Machine-learning estimates, not calculations

[ML-estimated DFT-HSE06] C (Fd-3m), Al on C's site next to vanadium (V, which isn't a vacancy) on C's site: association energy (neutral defects, positive = bound) = 2.65 eV
[ML-estimated HSE06] α-quartz SiO2, Al on Si's site next to N on O's site: stabilization energy of the pair in Al_Si(0) + N_O(0) → Al_Si–N_O(0) = 1.55 eV
[ML-estimated HSE06] silicon, nearest-neighbour pair of an interstitial Cr atom and the As-on-Si substitution: binding energy (attraction positive) for As_Si(+1) + Cr_i(0) + e⁻ → As_Si–Cr_i(0) = 0.16 eV
[ML-estimated HSE06] zinc-blende GaAs, F_i defect paired with a single As vacancy at nearest-neighbour distance (remark: shallow levels aren't counted): 0/-2 thermodynamic level (from VBM) = 1.17 eV
[surrogate HSE06] cubic ZnS, one Li atom in place of a host Zn atom adjacent to one Ag atom in place of a host Zn atom: binding energy (positive if they attract) (between neutral defects) = 0.55 eV
[ML-HSE06] anatase TiO2, empty O lattice site adjacent to an extra Be atom between lattice sites (remark: shallow levels aren't counted): ε(+4/+2) referenced to the valence band edge = 3.57 eV
[surrogate HSE06] beta-Si3N4 (P63/m), first-neighbour pair formed by Ga substituting for N and interstitial O: charge-conserving binding energy for Ga_N(+1) + O_i(0) → Ga_N–O_i(+1) = 2.7 eV
[ML-predicted r2SCAN] zinc-blende ZnTe, Sn in interstitial configuration carrying total charge +2: migration enthalpy = 1.03 eV
[ML-predicted HSE06] h-BN, N_B substitutional defect and a single B vacancy side by side: binding energy of the +1 complex = 2.27 eV
[ML-estimated r2SCAN] Ga2O3, interstitially diffusing As, q = +1, β-phase: migration barrier = 0.55 eV
[ML-predicted HSE06] InGaZnO4 (P2/m), As_O-Mn_i complex, an ordered alloy (remark: shallow levels aren't counted): +1/0 ionization level above the VBM = 2.6 eV
[ML-estimated HSE06] hexagonal La2O3 (P-3m1), complex of the oxygen vacancy and a manganese interstitial: energy lowering upon pairing, v_O(-1) + Mn_i(-1) → v_O–Mn_i(-2) = 0.74 eV
[surrogate HSE06] fluorite CeO2, interstitial C immediately neighbouring the C interstitial: energy gain upon C_i(+4) + C_i(+4) → C_i–C_i(+8) = -1.88 eV
[ML-predicted HSE06] zinc-blende ZnSe, S on Se's site next to interstitial H (remark: shallow levels aren't counted): ε(+1/-1) referenced to the valence band edge = 1.78 eV
[ML-HSE06] rutile GeO2, single As atom replacing Ge and the Mn interstitial on neighbouring sites (remark: shallow levels aren't counted): transition level above valence band (+1/0) = 3.28 eV
[ML-predicted HSE06] wurtzite BeO, Sc_Be substitution next to an extra, interstitial N atom (remark: shallow levels aren't counted): 0/-2 level, VBM-referenced = 6.52 eV
[ML-HSE06] polar orthorhombic HfO2, W substituting for Hf immediately neighbouring one La atom in place of a host Hf atom: energy gain upon La_Hf(-1) + W_Hf(+1) → La_Hf–W_Hf(0) = 0.4 eV
[ML-HSE06] rhombohedral LaAlO3, Be interstitial in charge state +2: long-range migration barrier = 1.31 eV
[ML-predicted HSE06] B4 ZnO, Al on Zn's site next to interstitial Li: equilibrium binding energy at mid-gap = -0.59 eV
[ML-predicted HSE06] 3C-SiC (F-43m), In_Si-N_i complex (remark: shallow levels aren't counted): ε(+1/0) referenced to the valence band edge = 0.57 eV
[surrogate HSE06] bixbyite In2O3, P_O-Re_In pair (remark: shallow levels aren't counted): ε(+1/0) − E_V = 2.58 eV
[ML-predicted HSE06] bulk 2H-WS2, Cl in place of one S atom next to a Sr atom occupying a W site: fixed-charge binding energy for Cl_S(+1) + Sr_W(-2) → Cl_S–Sr_W(-1) = 1.61 eV
[ML-estimated HSE06] GaSb-I, nearest-neighbour pair of the Ga_Sb substitutional defect and N at a site normally held by Sb: binding energy at E_F = the conduction band's bottom = 0.13 eV
[ML-predicted r2SCAN] CdTe (F-43m), Se_Te with a neighbouring V_Te in the +1 charge state, zinc-blende: long-range migration barrier = 1.45 eV
[ML-HSE06] wurtzite AlN, substitutional Mg on the Al site paired with a single Cl interstitial at nearest-neighbour distance (remark: shallow levels aren't counted): (-1/-2) level measured from the valence band maximum = 3.81 eV
[estimated HSE06] zinc-blende AlAs, Li_Al-Nb_Al pair: binding energy (attraction positive) for Li_Al(-1) + Nb_Al(+2) → Li_Al–Nb_Al(+1) = 0.85 eV
[ML-predicted HSE06] SiGe, ordered as zinc blende (the real alloy is random), 1NN complex of one N atom in place of a host Ge atom with Au at a site normally held by Si: neutral complex dissociation energy = 1.42 eV
[estimated HSE06] Ge-I, complex of substitutional Te on the Ge sublattice and a Fe interstitial: binding energy associated with Te_Ge(+2) + Fe_i(0) + e⁻ → Te_Ge–Fe_i(+1) = 0.17 eV
[ML-estimated HSE06] alpha-Al2O3, Fe substituting for Al as a nearest neighbour of Y occupying one Al site (remark: shallow levels aren't counted): energy of the +2/+1 transition above the valence band top = 0.51 eV
[ML-estimated HSE06] Hf0.5Zr0.5O2 in hafnia's polar orthorhombic form, with Hf and Zr in alternate (001) planes, nearest-neighbor pair of an oxygen atom at an interstitial site and magnesium at a zirconium site: charge-conserving binding energy for Mg_Zr(0) + O_i(0) → Mg_Zr–O_i(0) = 1.61 eV
[estimated HSE06] monoclinic ZrO2 (P21/c), Cl atom at an interstitial site beside a Mo_Zr substitution (remark: shallow levels aren't counted): transition level above valence band (-2/-3) = 5.2 eV
[estimated HSE06] cuprite Cu2O, nearest-neighbour configuration of Sb on the Cu sublattice and a single I atom replacing O: binding energy with the Fermi level at mid-gap = 0.43 eV